Every entry in this file is a machine-learned estimate of what the listed functional would return, not a calculated or measured result. Some random noise has been added.

The surrogate r2SCAN+rVV10 functional places the relaxed work of adhesion for the interface between Ir(111) and MoB2(10-14) containing 2.9e14 fluorine atoms per square centimetre (remark: this method has passed no lab check, and failed one on pairs that react) at 2.6 J/m².
In surrogate DFT-HSE06, the sequential binding energy (energy with which the preformed neutral cluster holds one further neutral interstitial) associated with the complex formed when the sodium interstitial joins the dopant-decorated vacancy Bi3V in diamond cubic Si is 1.13 eV.
For the relaxed separation energy per unit area of Tl(0001) on Ti-terminated Ti2AlN(0001) with nitrogen at 8.1 atoms per nm² between them (remark: not checked against measurements), surrogate DFT-r2SCAN yields 1.0 J/m².
Within the surrogate DFT-HSE06 approximation, the binding energy of the complex (> 0 is attractive) for neutral defects for W on Si's site next to interstitial Al in zinc-blende SiGe (F-43m, an ordered alloy) takes the value 3.94 eV.
